# ML estimates for possibly hypothetical materials

We ran ML-r2SCAN on La2HfN2S2 (I41/acd) and found that its static dielectric constant is 34.7.

When orthorhombic Bi2GeSe4 (Pnma) is calculated with ML-r2SCAN and r2SCAN+rVV10, the static dielectric constant is 62.2.

When rhombohedral Mo2ScGdO5 (R-3c) is calculated with ML-r2SCAN, the static dielectric constant is 19.6.

When NiO3 (P21/c) is calculated with ML-r2SCAN and HSE06, the static dielectric constant is 9.1.

We ran ML-r2SCAN and r2SCAN+rVV10 on trigonal Ag2SrCaP2 (P-3m1) and found that its static dielectric constant is 24.2.

We ran ML-r2SCAN and r2SCAN+rVV10 on tetragonal GdTlSe4 (P4/nbm) and found that its static dielectric constant is 17.8.

We ran ML-r2SCAN on tetragonal Sn2PdRuZr2 (I-42d) and found that its static dielectric constant is 26.5.

We ran ML-r2SCAN+U and HSE06 on Ba2NiWO6 (P21/c) and found that its static dielectric constant is 20.9.

When monoclinic MoHf2O7 (P21) is calculated with ML-r2SCAN, the static dielectric constant is 20.3.

We ran ML-r2SCAN+U+rVV10 and HSE06 on CsNiBr3 (P63/mmc) and found that its static dielectric constant is 6.49.

We ran ML-r2SCAN on monoclinic Y3ONSe2 (C2/m) and found that its static dielectric constant is 15.0.

We ran ML-PBE0 on cubic HfBeF6 (Fm-3m) and found that its static dielectric constant is 5.50.

We ran ML-r2SCAN+U and HSE06 on monoclinic TaCoSr2O6 (P21/c) and found that its static dielectric constant is 21.0.

We ran ML-r2SCAN and r2SCAN+rVV10 on orthorhombic ZnMgSrPAs (Cmc21) and found that its static dielectric constant is 15.7.

When triclinic Cd10Sc4La6O25 (P-1) is calculated with ML-r2SCAN and HSE06, the static dielectric constant is 23.0.

We ran ML-r2SCAN+U and HSE06 on orthorhombic CrFeMgO4 (Imma) and found that its static dielectric constant is 11.1.

We ran ML-r2SCAN+U and HSE06 on triclinic SbVO3 (P1) and found that its static dielectric constant is 20.3.

We ran ML-r2SCAN+U and HSE06 on triclinic InScF6 (P-1) and found that its static dielectric constant is 6.49.

When monoclinic ZnSr4O5 (C2/m) is calculated with ML-r2SCAN+U, with PBEsol+U's ε∞, the static dielectric constant is 28.0.

We ran ML-r2SCAN on triclinic SnCa2Te2S2O3 (P-1) and found that its static dielectric constant is 23.8.

We ran ML-r2SCAN+U and HSE06 on monoclinic MoRhZnO4 (C2/c) and found that its static dielectric constant is 10.2.

When LaMgAsO (P4/nmm) is calculated with ML-r2SCAN, the static dielectric constant is 19.5.

When monoclinic HfBa2OF6 (Cc) is calculated with ML-r2SCAN, the static dielectric constant is 12.1.

When RaY2F8 (C2/m) is calculated with ML-r2SCAN0, the static dielectric constant is 9.2.

When monoclinic LaCsGeSe4 (P21) is calculated with ML-r2SCAN and r2SCAN+rVV10, the static dielectric constant is 10.0.

When triclinic MnSr2N3 (P-1) is calculated with ML-r2SCAN and HSE06, the static dielectric constant is 16.2.

We ran ML-r2SCAN on monoclinic Cu2Ca4O7 (P21/c) and found that its static dielectric constant is 16.8.

When tetragonal CdSiN2 (I-42d) is calculated with ML-r2SCAN, the static dielectric constant is 10.9.

When monoclinic SnAg2CdTa4Se3S11 (Pc) is calculated with ML-r2SCAN+rVV10, the static dielectric constant is 13.7.

When monoclinic Rb6Si2Se7 (P21/c) is calculated with ML-r2SCAN, the static dielectric constant is 7.3.

When tetragonal ScBaSe2F (P4/mmm) is calculated with ML-r2SCAN, the static dielectric constant is 25.0.

When CaZrGeO5 (I-43m) is calculated with ML-r2SCAN and HSE06, the static dielectric constant is 18.5.